Surrogate-model predictions

## Pt$_{2}$Si (112) (I4/mmm) covered by Ho (10$\bar{1}$0) (P6$_{3}$/mmc)
estimated r2SCAN+rVV10 results
work of separation W$_{sep}$: 4 J/m2